crystal, space group, method, reflectance at 650 nm [%]
tetragonal AlInPd4, #123, ML-DFT-r2SCAN, 66
Fe3Zn2Ge, P63/mmc, ML-DFT-r2SCAN, 55
monoclinic Pd2Sr3Ba, #12, ML-DFT-r2SCAN, 55
tetragonal AcY2BaSbTe3, #123, ML-r2SCAN+rVV10, 14
cubic SiNiGaAl, #216, ML-DFT-r2SCAN, 58
La2IrAu, P21/m, ML-DFT-r2SCAN, 47
tetragonal AlPt2B2, #139, ML-DFT-r2SCAN, 44
orthorhombic Mn2Ni5Y, #71, ML-DFT-r2SCAN, 61
trigonal Ag7Cu2Ga2Zr4Sr, #164, ML-DFT-r2SCAN, 54
orthorhombic AlZn2Co3, #65, ML-DFT-r2SCAN, 54
Y6Zn2Bi, Immm, ML-DFT-r2SCAN, 53
Zr7Ti2Mo, Pmmm, ML-DFT-r2SCAN, 59
monoclinic Zr2AuAgSr, #6, ML-DFT-r2SCAN, 53
orthorhombic GaCoPr, #62, ML-DFT-r2SCAN, 52
monoclinic Ga4ZnMg, #10, ML-DFT-r2SCAN, 87
orthorhombic Sn5Sc6, #72, ML-DFT-r2SCAN, 51